Estimates, from a fitted model

Columns: ML-estimated volume per atom [Å³]; ML-estimated energy of formation [eV per atom]; ML-estimated elastic modulus [GPa]; ML-estimated θ_D [kelvin]
Ce3MgSb5 | 28 -1.03 80 215
Na2MoSiO6 | 12.7 -2.43 84 434
Mn2CWO2 | 11.0 -1.14 215 399
Ba6TaBr9O4 | 29 -2.73 34.3 164
tetragonal Sr2NiSe2Cu2Mo2 (I4/mmm, #139) | 19.7 -0.61 89 236
Li2Ca5Mo3O15 | 12.1 -2.72 121 460
TiAs2O3Cl8 | 24 -1.31 17.2 181
H5P3O10 | 10.7 -1.84 37.0 370
Sc6InNi4Pt8 | 16.0 -0.90 180 281
As2S1.2O1.8 | 19.3 -0.83 28.5 213
cubic Fe0.1Ag0.9In5S8 (Fd-3m, #227) | 23 -0.69 61 240
YPd2 | 18.3 -0.85 133 268
Mn7Sn2 | 15.5 -0.05 114 293
Au5InBi | 19.3 -0.06 55 131
RbZr3HgSe3N3 | 21 -1.36 83 234
TaMo2Se4 | 20 -0.72 90 230
BaGe2N2O2 | 15.1 -1.48 119 382
BaSeCa | 34 -1.64 45.6 206
Nd4MgSe6S | 25 -2.09 83 250
CsVTe8SeCl9 | 31 -0.73 19.2 141
Sr3ZrRu2O9 | 12.7 -2.60 153 420
MnClF10 | 13.9 -1.55 16.0 204
orthorhombic NiAsH7C3O7 (P212121, #19) | 10.0 -0.86 30.9 328
KAgSH6O6 | 11.0 -1.14 23.8 271
DyGaGe2O7 | 12.3 -2.50 153 446
ErH2BrO2 | 12.7 -2.22 74 306
SmCoC2 | 12.7 -0.37 216 468
Nd2Be2GeO7 | 11.7 -3.19 188 527
AgNd2IrO6 | 13.3 -2.23 116 322
YCu3Sb2 | 18.8 -0.45 90 263
Ca8Si5 | 27 -0.57 69 374
TbCo0.2Cd0.8 | 25 -0.35 68 202